Approximate values from a learned model (not first-principles results).

With ML-HSE, we obtain for CuAlSnTe4 [I-4, #82] an estimated band gap with SOC of 0.6 eV. With ML-r²SCAN, we obtain for K3Zn6B3Ir2Ru4 [R3m, #160] an estimated band gap with SOC of 0.0 eV. With ML-r²SCAN, we obtain for HfZr3Ga2 [Pnma, #62] an estimated band gap with SOC of 0.0 eV. With ML-HSE, we obtain for KLiPb2Br6 [C2221, #20] an estimated band gap with SOC of 3.0 eV. Calculations on Cu2ZrS3 [C2/m, #12] with ML-r²SCAN yield an estimated band gap with SOC of 0.7 eV. Calculations on KNaSb2Se2S2 [P1, #1] with ML-r²SCAN+rVV10 yield an estimated band gap with SOC of 1.3 eV. Calculations on Ti6CrTe [Pm-3] with ML-r²SCAN yield an estimated band gap with SOC of 0.0 eV. With ML-r²SCAN, we obtain for Pd6AuCr [P4/mmm, #123] an estimated band gap with SOC of 0.0 eV. Calculations on Tl4Cu5Sc9S18 [P31m, #157] with ML-HSE yield an estimated band gap with SOC of 1.6 eV. With ML-r²SCAN+rVV10, we obtain for FrLi2ICl2 [P21/m, #11] an estimated band gap with SOC of 4.5 eV. With ML-HSE, we obtain for PbMo2O8 [P-31c] an estimated band gap with SOC of 3.6 eV. With ML-HSE, we obtain for Y6TeSe2O3 [C2/m, #12] an estimated band gap with SOC of 0.0 eV. Calculations on Cs2ScI2Cl4 [I4/mmm] with ML-r²SCAN+U+rVV10 yield an estimated band gap with SOC of 1.0 eV. Calculations on InGaV2O8 [P-3m1, #164] with ML-r²SCAN yield an estimated band gap with SOC of 3.4 eV. Calculations on Ca3Y4Sb5Pd27 [R-3m, #166] with ML-r²SCAN yield an estimated band gap with SOC of 0.0 eV. Calculations on pyrochlore Tm2Ti2O7 with ML-HSE (remark: 4f levels left out) yield an estimated band gap with SOC of 4.3 eV.